Crystal & Functional & Unrelaxed work of separation [J/m²] \\
\hline
single-layer α-In$_2$Se$_3$ (tetrahedral indium down) supported on palladium(100) & ML-r2SCAN+rVV10 & 1.85 \\